Machine-learning estimates, not calculations

- sapphire (Al2O3), Hf on Al's site next to W on Al's site: ML-estimated HSE06 binding energy (positive if they attract) (Hf_Al(+1) + W_Al(-1) → Hf_Al–W_Al(0)) 1.59 eV
- monoclinic Ga2O3, nearest-neighbor pair of C in place of one Ga atom and an As atom occupying an O site: ML-HSE06 complex binding energy for total charge +6 0.93 eV
- bixbyite In2O3, extra C atom between lattice sites and Be at an interstitial site side by side: estimated HSE06 binding energy (positive if they attract) (Be_i(+2) + C_i(0) + 2 e⁻ → Be_i–C_i(0)) 1.34 eV
- 3C-SiC, Al on C's site next to B on Si's site: estimated HSE06 binding energy of the pair in charge state +1 2.75 eV
- HfO2 (Pca21), Mg on Hf's site next to W on Hf's site: ML-estimated HSE06 binding energy of the complex formed via Mg_Hf(-2) + W_Hf(-1) → Mg_Hf–W_Hf(-3) -0.18 eV
- fluorite CeO2, Y at a site normally held by Ce adjacent to substitutional C on the O site: estimated HSE06 binding energy, neutral complex from neutral partners 2.35 eV
- wurtzite ZnO, nearest-neighbour configuration of substitutional F on the O site and Ta substituting for Zn: ML-estimated HSE06 complex binding energy with E_F at mid-gap -1.55 eV
- h-BN, Cd-on-B substitution and a single Cr interstitial on neighbouring sites: ML-predicted HSE06 association energy for Cd_B(-1) + Cr_i(+1) → Cd_B–Cr_i(0) 1.99 eV
- HfZrO4 (Pc), Sr_Hf substitutional defect directly beside Ti at a site normally held by Zr, an ordered alloy: estimated HSE06 reaction energy gain for Sr_Hf(-2) + Ti_Zr(0) → Sr_Hf–Ti_Zr(-2) 0.32 eV
- zinc-blende GaAs, Si-on-Ga substitution as a nearest neighbour of the Co interstitial: ML-estimated HSE06 neutral binding energy -0.2 eV
- wurtzite GaN, Be interstitial beside F in place of one N atom: surrogate HSE06 binding energy (positive if they attract) (F_N(0) + Be_i(+2) → F_N–Be_i(+2)) 0.7 eV
- germanium, Li_i defect and interstitial Li side by side: ML-estimated HSE06 neutral binding energy 0 eV
- monoclinic ZrO2, extra, interstitial H atom beside Si replacing a Zr atom: ML-HSE06 charge-neutral pair binding energy 1.09 eV
- beta-Si3N4, first-neighbour pair formed by the C_Si substitutional defect and the Sn-on-Si substitution: ML-HSE06 equilibrium binding energy at mid-gap 0.45 eV
- 2H-WSe2, complex of an extra F atom between lattice sites and Na at a site normally held by W at nearest-neighbour separation: ML-predicted HSE06 binding energy of the -3 complex 0.04 eV
- Si-I, Ag_Si substitutional defect as a nearest neighbour of the Te-on-Si substitution: ML-estimated HSE06 energy lowering upon pairing, Ag_Si(-1) + Te_Si(+1) → Ag_Si–Te_Si(0) 2.06 eV
- orthorhombic Si2N2O, Ge_Si-Y_Si pair: estimated HSE06 complex binding energy for total charge -1 0.07 eV
- bulk 2H-MoS2, Nb_Mo-V_S complex: ML-predicted HSE06 fixed-charge binding energy (q = -2) -0.51 eV
- wurtzite AlN, Ga occupying one N site and Zr substituting for Al side by side: ML-estimated HSE06 binding energy associated with Ga_N(+2) + Zr_Al(+1) → Ga_N–Zr_Al(+3) -0.35 eV
- InGaZnO4 (P2/m), first-neighbour pair formed by Sc at a site normally held by Zn and Be at a site normally held by In, an ordered alloy: ML-predicted HSE06 complex binding energy with E_F at the conduction band's bottom 0.52 eV
- SiGe, ordered as zinc blende (the real alloy is random), Ga_Ge-H_i complex: ML-predicted HSE06 association energy for Ga_Ge(-1) + H_i(-1) → Ga_Ge–H_i(-2) -0.33 eV
- α-quartz SiO2, C on the O sublattice with the C_i defect as its nearest neighbour: ML-estimated HSE06 fixed-charge binding energy for C_O(0) + C_i(0) → C_O–C_i(0) 4.28 eV
- bixbyite Y2O3, extra O atom between lattice sites with Zn at a site normally held by Y as its nearest neighbour: surrogate HSE06 neutral complex dissociation energy 0.9 eV
- zircon-type HfSiO4, Zn occupying one Hf site as a nearest neighbour of a single Mg atom replacing Hf: surrogate HSE06 stabilization energy of the pair in Mg_Hf(-2) + Zn_Hf(-2) → Mg_Hf–Zn_Hf(-4) -1.21 eV
- anatase TiO2, F_i interstitial beside Na substituting for Ti: ML-HSE06 pair binding energy at total charge -4 0.31 eV
- litharge-type SnO, As substituting for O paired with Be on the Sn site: estimated HSE06 pair binding energy at total charge -1 0.73 eV
- zinc-blende InP, vacant In site with substitutional O on the P site as its nearest neighbour: ML-predicted HSE06 fixed-charge binding energy for O_P(+1) + v_In(-3) → O_P–v_In(-2) 1.96 eV
- tetragonal SrTiO3, nearest-neighbor pair of a titanium vacancy and a Fe_Sr substitution: ML-estimated HSE06 stabilization energy of the pair in Fe_Sr(+1) + v_Ti(0) + h⁺ → Fe_Sr–v_Ti(+2) 0.42 eV
- cuprite Cu2O, B_Cu-La_Cu pair: estimated HSE06 complex binding energy with E_F at mid-gap 0.41 eV
- zinc-blende AlAs (F-43m), missing arsenic atom next to a V_As vacancy: ML-estimated HSE06 neutral complex dissociation energy 1.3 eV
- rutile GeO2 (P42/mnm), P_Ge substitutional defect and an extra Cu atom between lattice sites on neighbouring sites: ML-predicted HSE06 binding energy (positive if they attract) (P_Ge(+1) + Cu_i(+2) → P_Ge–Cu_i(+3)) -0.49 eV
- rutile SnO2, C-on-O substitution directly beside Y occupying one Sn site: estimated HSE06 binding energy (positive if they attract) (Fermi level at mid-gap) 3.01 eV